Estimates, from a fitted model

Columns: ML-estimated volume per atom [Å³]; ML-estimated coefficient of thermal conductivity [W/(cm K)]; ML-estimated formation enthalpy [eV/atom]; ML-estimated bulk modulus [GPa]; ML-estimated tensile modulus [gigapascals]
thulium nickel boride TmNi3B is 12.09 0.225 -0.54 161 200
TiO2F6 is 13.67 0.0162 -2.09 12.3 25.9
CdB2Cl8 is 25.1 0.0095 -1.20 11.5 15.1
ScV7Cu2H12O27 is 10.75 0.0200 -1.85 46.8 66
AlSeI7 [Pc] is 42.6 0.0056 -0.34 8.0 11.4
La2In3HO8 is 13.36 0.0248 -2.50 130 133
strontium cobalt iridium oxide SrCoIrO6 is 13.30 0.0469 -1.43 89 96
Rb3Al5As6O24 is 14.79 0.0234 -2.28 47.7 78
CsFeO2 is 18.61 0.0313 -1.79 59 64
Y6MgIn5 is 26.8 0.113 -0.56 58 66
Rb2BaZn2C8N8 is 21.4 0.0170 -0.19 17.8 16.6
calcium zinc osmium oxide CaZn2OsO6 is 11.55 0.0256 -1.86 137 131
rubidium aluminum antimonide Rb2AlSb2 is 38.1 0.0099 -0.53 18.1 20.4
intermetallic SrCu9In4 is 16.15 0.487 -0.10 92 104
K5As3Cu2Se9 [Pnma, no. 62] is 28.7 0.0080 -0.71 19.3 24.7
Na5P2Ge is 24.2 0.0154 -0.45 28.2 37.0
Na2SiH6 is 10.37 0.0248 -0.10 21.3 36.6
cobalt zirconium silicide CoZrSi is 14.81 0.081 -0.89 167 256
Ge4H8P3O2N3Cl4 is 16.44 0.0160 -0.65 14.3 23.2
hafnium rhenium carbide Hf5Re3C8 is 11.41 0.208 -0.71 303 445
rubidium cerium zinc selenide RbCeZnSe3 is 30.0 0.0106 -1.66 25.9 35.9
lithium lanthanum arsenide LiLaAs2 is 21.8 0.0358 -1.15 62 96
LaO8PSr2Zn2 is 13.87 0.0135 -2.92 101 114
PtAs3 is 19.39 0.097 -0.41 147 174
KVH4O2F4 is 11.35 0.0153 -2.14 28.6 41.0
CsTeGa5O11F is 13.15 0.0259 -2.09 115 137
AgAsSe6S16O6F30 [P-1, no. 2] is 17.82 0.0102 -1.34 11.4 13.8
Na2CuH4(SeO5)2 is 10.94 0.0203 -1.17 38.7 53
NiTeMoS6 is 21.3 0.0229 -0.36 31.1 45.6
strontium europium rhenium oxide Sr2EuReO6 is 14.05 0.0246 -2.83 147 151
KS2 is 27.5 0.0128 -0.80 16.0 20.4
Cd2Te3P6 is 24.7 0.0191 -0.21 36.5 51